Properties predicted by machine learning for materials that may not exist (not simulated directly).

ML-r2SCAN run on tetragonal CrPt6Ge (P4/mmm) finished: spin-orbit-corrected formation energy per atom = -0.3 eV/atom
ML-r2SCAN run on tetragonal BaCa2MgSn (P4/mmm) finished: spin-orbit-corrected formation energy per atom = -0.4 eV/atom